tetragonal Gd5IrTe4 in #87 by ML-r2SCAN+rVV10 -> predicted band gap 0.00 eV
orthorhombic NaBiSnO4 in #57 by ML-r2SCAN+rVV10 -> predicted band gap 2.68 eV